ML-r2SCAN+rVV10 predicts that Al0.38Pb0.33Zr0.29O1.48 glass (remark: a learned potential made the glass) has a ΔE_form of -2.82 eV per atom.

ML-r2SCAN+rVV10 predicts that amorphous Ti39Ta32Co17Zr12 oxide (remark: a learned potential made the glass) has a ΔE_form of -3.07 eV per atom.

ML-r2SCAN+rVV10 gives Ta-N glass (10 at.% N, balance Ta, ρ = 2.395 g/cm³) (remark: a learned potential made the glass) a ΔE_form of 0.09 eV per atom.

ML-r2SCAN gives Co0.7Al0.18B0.12 glass (remark: a learned potential made the glass) a ΔE_form of -0.05 eV per atom.